All values below are estimates from a machine-learned model of what the named method would give, not calculations or measurements. Some random noise has been added.

Within surrogate r2SCAN, the segregation energy for an interface between NbCo2Ga (relaxed from COD 1524143) and Si(001) containing interstitial Al (remark: an idealized interface) comes to about -1.5 eV.
Using surrogate HSE06, we find that the pairwise binding energy for a complex of the Ga monovacancy and Te substituting for As at nearest-neighbour separation in In0.5Ga0.5As, with In and Ga in alternate (001) planes (the real alloy is mostly random) (remark: all defects neutral) is about 1.44 eV.
Estimated relaxed work of separation (impurity left on the energetically preferred surface) for an overlayer of AgMg(110) on N-ended Ta2N(11-21) (ε-Fe2N structure) with 2/3 ML of H at the buried interface (remark: this method has passed no lab check, and failed one on pairs that react) (surrogate r2SCAN+rVV10): about 1.4 J/m².
Using surrogate HSE06, we find that the neutral-pair binding energy for Br substituting for Si and C occupying one Si site side by side in SiGe is 0.8 eV.
For the As_Ga substitutional defect and Se substituting for N side by side in GaN, we find the surrogate HSE06 binding energy (neutral pair relative to its separate neutral parts, positive if bound) to be about -0.44 eV.
The neutral complex binding energy obtained with surrogate HSE06 for the Pd interstitial and a single Co interstitial on neighbouring sites in Ge is 0.8 eV.
For the B interstitial at the Si(111) face beneath a layer of Al (fcc) (remark: an idealized interface), the interface segregation energy (lowest-energy interface site minus semiconductor bulk site) expected from surrogate r2SCAN is -2.8 eV.
The binding energy (drop in energy from two distant neutral defects to one neutral pair) that surrogate HSE06 assigns to Li substituting for Ge directly beside the As_Ge substitutional defect in SiGe, ordered as zinc blende (the real alloy is random) is about 1.2 eV.
We report the surrogate HSE06 cumulative binding energy for a monovacancy with one Sn and one Be substituted in its first shell in germanium (remark: all defects neutral) as 1.2 eV.
If surrogate HSE06 is used for zinc-blende InP with a single vanadium interstitial sitting right next to vanadium at an interstitial site, the resulting pair binding energy (energy of the isolated neutral defects minus that of the neutral pair) is 1.78 eV.
The surrogate r2SCAN number for the segregation energy (dopant energy at the best interface site minus that inside the semiconductor) of an interface between ZrSi (FeB type) and Ge(001) containing the Sb-on-Ge substitution (remark: an idealized interface) is -1.04 eV.
The predicted minimum segregation energy (interface minus semiconductor interior, at the most favourable site) for Ni at an interstitial site at the interface that Si(110) forms with Er (hcp) (remark: an idealized interface), using surrogate r2SCAN, is -2.0 eV.
The surrogate HSE06 data give the neutral-pair binding energy for InGaAs2 containing a single Au atom replacing In and S at a site normally held by As as nearest neighbours as 1.0 eV.
